Estimates for ideal, clean interfaces

At the ML-estimated r2SCAN+rVV10 level, WC-type MoP(10-10) deposited on cubic Pd3Sn(110) shows a work of separation (WoS) of 3.03 J/m².

According to ML-estimated r2SCAN+rVV10, fcc Pt(100) deposited on orthorhombic CaZrO3(100) (remark: this method failed a lab check: work of separation) has a work of separation (WoS) of 1.83 J/m².

At the ML-estimated r2SCAN+rVV10 level, perovskite GdScO3(001) deposited on tetragonal Sr2TiO4(001) shows a work of separation (WoS) of 1.05 J/m².

At the ML-estimated r2SCAN+rVV10 level, orthorhombic TiGe2(010) deposited on tetragonal Nb3B2(110) shows a work of separation (WoS) of 3.81 J/m².

According to ML-estimated r2SCAN+rVV10, bcc Ta(110) deposited on tetragonal MoO2(101) has a work of separation (WoS) of 4.06 J/m².

According to ML-estimated r2SCAN+rVV10, fcc Th(100) deposited on β-W(100) has a work of separation (WoS) of 4.28 J/m².

According to ML-estimated r2SCAN+rVV10, Fm-3m Al(111) on Fm-3m InTe(111) has a work of separation (WoS) of 0.93 J/m².

At the ML-estimated r2SCAN+rVV10 level, hexagonal WS2(0001) deposited on cubic ZrO2(111) shows a work of separation (WoS) of 0.34 J/m².

At the ML-estimated r2SCAN+rVV10 level, orthorhombic PtSi(101) deposited on hexagonal Ti2AlC(0001) shows a work of separation (WoS) of 4.51 J/m².

According to ML-estimated r2SCAN+rVV10, L12 VIr3(111) deposited on trigonal Ti3O(10-10) has a work of separation (WoS) of 4.66 J/m².

At the ML-estimated r2SCAN+rVV10 level, hexagonal TaB2(10-12) deposited on tetragonal CaHI(001) (remark: this method failed a lab check: work of separation) shows a work of separation (WoS) of 0.51 J/m².

At the ML-estimated r2SCAN+rVV10 level, CsCl-type ThTe(100) deposited on orthorhombic CaZrO3(001) (remark: this method failed a lab check: work of separation) shows a work of separation (WoS) of 2.09 J/m².